Estimated by a model fitted to DFT

Formula	Functional	Remark	W_sep [J/m^2]
tetragonal Ta2B(101) with a tetragonal NbTe4(100) overlayer	ML-r2SCAN+rVV10	-	2.33
C15 ScNi2(110) with a fluorite-type NiSi2(111) overlayer	ML-r2SCAN+rVV10	-	4.24
cubic Fe(111) with a hexagonal Hf3Al3C5(0001) overlayer	ML-r2SCAN+rVV10	-	3.13
Fm-3m Co2MnSi(110) on P21/m TiS3(001)	ML-r2SCAN+rVV10	this method failed a lab check: work of separation	1.49
cubic CuBr(100) with a rhombohedral Al2O3(0001) overlayer	ML-r2SCAN+rVV10	-	0.62
hexagonal NbN(10-12) with a tetragonal NbPd3(001) overlayer	ML-r2SCAN+rVV10	-	4.15
rhombohedral BaTiF6(10-10) with a rhombohedral Ga2O3(01-12) overlayer	ML-r2SCAN+rVV10	-	0.74
fcc Ag(110) with a monoclinic TaAs2(20-1) overlayer	ML-r2SCAN+rVV10	-	1.71